| compound | symmetry | functional | result |
|---|---|---|---|
| Al(100)/1L-SnO junction | - | ML-r2SCAN+rVV10 | unrelaxed work of separation 0.5 J/m² |
| TiAl(101)/YOF(0001) (rhombohedral oxyfluoride structure) interface | - | ML-r2SCAN+rVV10 with HSE06 band edges | electron barrier 2.1 eV |
| orthorhombic HfSiTe₄ | Cmc2₁ | ML-r²SCAN | mean electron effective mass 0.5 m_e |
| orthorhombic AgAl₃ | Pnma | ML-r2SCAN, quasi-harmonic to first order | mean linear thermal expansion at 300 K by r2SCAN 18 10⁻⁶/K |